Estimates for ideal, clean interfaces

tetragonal FeNi(001) on tetragonal pentaniobium trisilicide (100) / surrogate r2SCAN+rVV10 / work of separation 4.3 J/m²
cubic MgPd(110) on tetragonal FeNi(001) / surrogate r2SCAN+rVV10 / work of separation 2.8 J/m²
β-YSF(0001) on chalcopyrite CaGeN2(110) / surrogate r2SCAN+rVV10 / work of separation 1.36 J/m²
orthorhombic CaAg(010) on orthorhombic Pd3S(111) / surrogate r2SCAN+rVV10 / work of separation 2.59 J/m²
tetragonal copper cadmium tin sulfide (001) on orthorhombic silicon disulfide (110) / surrogate r2SCAN+rVV10 / work of separation 0.19 J/m²
cubic HfW2(110) on tetragonal copper gallium sulfide (110) / surrogate r2SCAN+rVV10 (remark: this method failed a lab check: work of separation) / work of separation 3.07 J/m²
Pbcn W2C(010) on C2/c ZnSiO3(110) / surrogate r2SCAN+rVV10 (remark: this method failed a lab check: work of separation) / work of separation 2.19 J/m²
fcc nickel(111) on trigonal Li2CeP2(0001) / surrogate r2SCAN+rVV10 (remark: this method failed a lab check: work of separation) / work of separation 2.08 J/m²
cubic iridium(100) on L12 NbRh3(110) / surrogate r2SCAN+rVV10 / work of separation 5.9 J/m²
hexagonal indium nitride (10-10) on β-NaN3(01-12) / surrogate r2SCAN+rVV10 / work of separation 0.97 J/m²
rutile ruthenium dioxide (101) on β-Ta2N(11-2-1) / surrogate r2SCAN+rVV10 / work of separation 4.5 J/m²
Fm-3m ThN(100) on I-42d CuGaS2(110) / surrogate r2SCAN+rVV10 (remark: this method failed a lab check: work of separation) / work of separation 1.76 J/m²